formula & method & remark & formation energy [eV per atom] \\
\hline
melt-quenched amorphous As$_{29}$Ge$_9$S$_{62}$ & ML-r2SCAN+rVV10 & a learned potential made the glass & -0.13 \\
amorphous C51Si36H13 at 2.538 g/cm³ & ML-r2SCAN+rVV10 & a learned potential made the glass & 0.20 \\